Estimated by a model fitted to DFT

{"formula": "hexagonal HfB2(10-11) on top of TiSi2(021) (Cmcm)", "xc": "estimated r2SCAN+rVV10", "interface separation energy [J m⁻²]": 3.02}
{"formula": "cubic TlBr(100) on top of trigonal CaMg2N2(0001)", "xc": "estimated r2SCAN+rVV10", "interface separation energy [J m⁻²]": 0.35}
{"formula": "Fm-3m InTe(110) on Pnnm CuSe2(010)", "xc": "estimated r2SCAN+rVV10", "interface separation energy [J m⁻²]": 0.51}
{"formula": "Pm-3m Ti3AlN(110) on R-3m Bi(0001)", "xc": "estimated r2SCAN+rVV10", "interface separation energy [J m⁻²]": 2.42}